Predictions of a model fitted to DFT for known or invented materials (not calculations)

ML-HSE06 hybrid DFT gives In at the Sb position in 6H-perovskite Ba3MgO9Sb2 (remark: further charges may be stable) an E(0/-) - E_VBM of 0.94 eV. ML-HSE06 hybrid DFT predicts that a Cu vacancy defect in BiCuO2 (P21/m) (remark: further charges may be stable) has an E(0/-) - E_VBM of 0.04 eV. ML-DD-RSH-CAM gives a C-on-N antisite in CMg2N2O (P-4m2) (remark: further charges may be stable) an E(0/-) - E_VBM of 3.73 eV. ML-DD-RSH-CAM predicts that a H interstitial in HfO5W (Cc) (remark: further charges may be stable) has an E(0/-) - E_VBM of 5.06 eV.